Neural-network predictions for known or invented materials (not calculations).

| Crystal | Symmetry | Functional | Estimated band-gap energy [eV] |
|---|---|---|---|
| K2YSb4O12F | P-1 | ML-r²SCAN+rVV10 | 2.68 |
| Ru6CuP4 | P-6m2 | ML-DFT-r2SCAN | 0.00 |
| Ca₇Mo₄O₁₉ | C2/m, monoclinic | ML-r²SCANh | 3.24 |
| ScAu₂Ga | Amm2, orthorhombic | ML-DFT-r2SCAN | 0.00 |
| La₂Cu₂O₅ | Cmcm, orthorhombic | ML-r²SCAN+U | 1.26 |
| PbCr₄S₈ | C2/m, monoclinic | ML-DFT-r2SCAN | 0.00 |
| MgW₄S₁₂ | Im-3m, cubic | ML-DFT-r2SCAN | 0.00 |
| Pd₉Cu₂Bi | P4/mmm, tetragonal | ML-DFT-r2SCAN | 0.00 |